Compound & Symmetry & Theory & Result \\
\hline
Sr$_{3}$CaTi$_{4}$O$_{12}$ & Cm, monoclinic & ML-r²SCAN & bulk modulus K 158 GPa \\
La$_{4}$Cr$_{2}$Fe$_{4}$Cu$_{2}$O$_{21}$ & P2$_{1}$/m, monoclinic & ML-r²SCAN+U & formation energy from the elements -2.2 eV atom⁻¹ \\